Surrogate-model predictions

ML-estimated r2SCAN+rVV10 gives cubic ZnS (110) covered by B2 ThTe (110) (remark: this method failed a lab check: work of separation) an interface separation energy of 1.38 J/m2.

ML-estimated r2SCAN+rVV10 predicts that full-Heusler Co2MnGe (110) covered by monoclinic HfTe3 (001) has an interface separation energy of 1.8 J/m2.

ML-estimated r2SCAN+rVV10 gives Cr (110) in contact with fluorite-structured CdF2 (111) (remark: this method failed a lab check: a work of adhesion's change between two substrates) a work of interfacial separation per unit area of 1.74 J/m2.

ML-estimated r2SCAN+rVV10 gives cubic TiIr3 (111) covered by tetragonal NbTe4 (111) an interface separation energy of 2.53 J/m2.

ML-estimated r2SCAN+rVV10 predicts that tetragonal ZnSnAs2 (110) covered by cubic CsAu (110) has an interface separation energy of 0.68 J/m2.

ML-estimated r2SCAN+rVV10 gives trigonal Ti6O (10-10) covered by cubic TaN (100) an interface separation energy of 3.42 J/m2.

ML-estimated r2SCAN+rVV10 gives monoclinic MoO2 (100) covered by antifluorite Rh2P (110) an interface separation energy of 1.5 J/m2.

ML-estimated r2SCAN+rVV10 predicts that P4/mbm YB4(110) on I-42d CuGaS2(110) (remark: this method failed a lab check: work of separation) has an interface separation energy of 1.7 J/m2.

ML-estimated r2SCAN+rVV10 gives Imm2 Cu2GeTe3(010) on C2/m NbAs2(001) an interface separation energy of 1.44 J/m2.

ML-estimated r2SCAN+rVV10 gives hexagonal TaSi2 (10-10) covered by hexagonal Tm (0001) an interface separation energy of 3.63 J/m2.

ML-estimated r2SCAN+rVV10 gives orthorhombic Nb5B6 (010) covered by cubic YbHg (100) an interface separation energy of 2.87 J/m2.

ML-estimated r2SCAN+rVV10 gives cubic KZnF3 (100) covered by cubic NaCl (100) an interface separation energy of 0.86 J/m2.

ML-estimated r2SCAN+rVV10 predicts that P63/mmc Ti3SiC2(0001) on C2/m BiS2(110) (remark: this method failed a lab check: work of separation) has an interface separation energy of 4.25 J/m2.

ML-estimated r2SCAN+rVV10 predicts that orthorhombic Na2PtO2 (001) covered by cubic C (100) has an interface separation energy of 1.14 J/m2.

ML-estimated r2SCAN+rVV10 gives R32 Ni3Se2(01-12) on P21/c As2S3(010) (remark: this method failed a lab check: work of separation) an interface separation energy of 0.42 J/m2.

ML-estimated r2SCAN+rVV10 gives orthorhombic Sb2S3 (101) covered by orthorhombic Sn2S3 (101) an interface separation energy of 0.33 J/m2.

ML-estimated r2SCAN+rVV10 predicts that P42/ncm AuI(001) on Fddd InOF(011) has an interface separation energy of 0.28 J/m2.

ML-estimated r2SCAN+rVV10 predicts that P213 OsSi(100) on Cmce Ta3I7(001) has an interface separation energy of 0.93 J/m2.

ML-estimated r2SCAN+rVV10 gives Re (0001) in contact with SiO2 (001) (α-cristobalite type) (remark: this method failed a lab check: a work of adhesion's change between two substrates) a work of interfacial separation per unit area of 2.58 J/m2.

ML-estimated r2SCAN+rVV10 gives WC-type ZrTe (10-11) covered by cubic SrMg (110) an interface separation energy of 1.46 J/m2.

ML-estimated r2SCAN+rVV10 gives zircon TbVO4 (110) covered by polar orthorhombic ZrO2 (100) an interface separation energy of 1.44 J/m2.

ML-estimated r2SCAN+rVV10 predicts that cementite-type Cr3C (001) covered by cubic TmAu (110) has an interface separation energy of 3.37 J/m2.

ML-estimated r2SCAN+rVV10 predicts that orthorhombic YAlO3 (100) covered by monoclinic ZrS3 (001) has an interface separation energy of 0.49 J/m2.

ML-estimated r2SCAN+rVV10 predicts that P4/mmm PdHg(101) on Pna21 BeSiN2(010) (remark: this method failed a lab check: work of separation) has an interface separation energy of 1.5 J/m2.